Approximate values: calculated results with some random noise added.

The approximate r²SCAN data give the partition energy (inside Al0.25Ga0.75As less inside GaAs) for substitutional O on the As site at the Al₀.₂₅Ga₀.₇₅As/GaAs(001) interface (1.56×10¹⁴/cm²) as -0.6 eV.
The predicted partition energy (inside Si0.5Ge0.5 less inside Si) for Na as an interstitial at the interface of Si0.5Ge0.5 on Si(001) (1.69×10¹⁴ per cm²) (remark: the alloy is an ordered stand-in), using approximate r²SCAN, is about -0.18 eV.
When Se incorporated on Ge or Si sites at the boundary between the Ge layer and the underlying Si(110) (1.59×10¹⁴/cm²) is treated with approximate HSE06, the partition energy (inside Ge less inside Si) is about -0.2 eV.
System: interstitial oxygen at the interface of GaP grown on (001)-oriented silicon (1.69×10¹⁴/cm²); functional: approximate r²SCAN; partition energy (inside GaP less inside Si): about 1.34 eV.
We report the approximate r²SCAN partition energy (inside Si less inside Si0.75Ge0.25) for Mg substituting for Ge or Si at the Si/Si₀.₇₅Ge₀.₂₅(001) interface (1.66×10¹⁴/cm²) (remark: the alloy is an ordered stand-in) as 0.2 eV.
[approximate r²SCAN] The partition energy (inside In0.5Al0.5P less inside In0.5Ga0.5P) for substitutional S on the P site at the In₀.₅Al₀.₅P/In₀.₅Ga₀.₅P(001) interface (1.55×10¹⁴/cm²) is 0.1 eV.
